- CuKPtS₃ (P3̄1m), 300 K: ML-r²SCAN+rVV10 lattice contribution to thermal conductivity in the isotopically pure limit 5 W/(m K)
- Rh2AgZn9 (P4/mmm): ML-r²SCAN estimated band gap 0.0 eV
- Ca3Ti8 (C2/m), (111) surface: ML-r²SCAN electron work function 3.0 eV
- amorphous Al53Si47 oxynitride with 27% N: ML-r²SCAN+rVV10 (remark: a learned potential made the glass) material density 2.9 g/cm^3
- GeK₄SiZn₂ (Amm2): ML-r²SCAN electron effective mass 0.7 m_0
- Mg7In2Ir2Rh6Au2 (R3m): ML-r²SCAN bare plasma frequency ωpl 4.7 eV
- CaPd4Sb2 (P42/mnm), (211) surface: ML-r²SCAN electron work function 4.3 eV
- Al₄InSb₅ (Imm2), Sb-on-Al antisite, at the chemical potential limit most favorable to the defect: ML-r²SCAN+rVV10 with HSE06 band edges (remark: further charges may be stable) formation energy for EF in the middle of the band gap 1.5 eV